Rough figures, taken from calculations and perturbed at random

| Formula | Case | Method | Binding energy evaluated at the valence band's top [eV] |
|---|---|---|---|
| 3C-SiC | B at a site normally held by C adjacent to B on the Si sublattice | approximate HSE06 | 1.69 |